Surrogate-model predictions

ML-r2SCAN+rVV10 run on cubic YP(100)/cubic HfIr3(100) finished: interfacial work of separation = 4.46 J/m2
ML-r2SCAN+rVV10 run on bixbyite-type In2O3(110) with an Ag(001) overlayer (remark: this method failed a lab check: a work of adhesion's change between two substrates) finished: interfacial work of separation = 1.27 J/m2
ML-r2SCAN+rVV10 run on Pnma HfSi(210) on P-421m BaSe3(001) (remark: this method failed a lab check: work of separation) finished: interfacial work of separation = 1.78 J/m2
ML-r2SCAN+rVV10 run on Fm-3m La(111) on Pm-3m LaMg(111) finished: interfacial work of separation = 1.68 J/m2
ML-r2SCAN+rVV10 run on cubic PdGa(100)/cubic HoHg(100) finished: interfacial work of separation = 2.89 J/m2
ML-r2SCAN+rVV10 run on hexagonal Tc(0001)/monoclinic ScNbO4(110) (remark: this method failed a lab check: work of separation) finished: interfacial work of separation = 1.54 J/m2
ML-r2SCAN+rVV10 run on cubic Co2FeSi(110)/cubic ScRh3(100) finished: interfacial work of separation = 5.01 J/m2
ML-r2SCAN+rVV10 run on F-43m NiMnSb(110) on Fddd TiSi2(010) finished: interfacial work of separation = 2.39 J/m2
ML-r2SCAN+rVV10 run on tetragonal Sr4P2O(001)/monoclinic ZnSiO3(110) finished: interfacial work of separation = 1.51 J/m2
ML-r2SCAN+rVV10 run on tetragonal Mo2N(001)/cubic ScS(100) finished: interfacial work of separation = 1.53 J/m2
ML-r2SCAN+rVV10 run on tetragonal TiH2(101)/cubic K(110) finished: interfacial work of separation = 0.64 J/m2
ML-r2SCAN+rVV10 run on CoSi(001) with an Au(001) overlayer (remark: this method has passed no lab check, and failed one on pairs that react) finished: interfacial work of separation = 2.53 J/m2
ML-r2SCAN+rVV10 run on P-4m2 AlInAs2(100) [zincblende (110)] on Fm-3m Cs2SnCl6(110) finished: interfacial work of separation = 0.27 J/m2
ML-r2SCAN+rVV10 run on hexagonal TiSe(10-10)/tetragonal SrNb4O6(001) finished: interfacial work of separation = 0.81 J/m2
ML-r2SCAN+rVV10 run on hexagonal Nb2GaC(0001)/trigonal Co2AlSi2(0001) finished: interfacial work of separation = 4.28 J/m2
ML-r2SCAN+rVV10 run on P63/mmc TiSe(10-10) on P21/m TaS3(10-2) finished: interfacial work of separation = 0.9 J/m2